Neural-network predictions for real and hypothetical materials:

[ML-hybrid DFT (HSE06)] Cs6CdNb4F28 [Pmm2]: estimated energy gap = 6.6 eV